Within ML-DFT (r2SCAN), Hf3Al2Sn2Ge (hafnium aluminum tin germanide) in Ima2, orthorhombic is found to have a shear modulus of 65 GPa.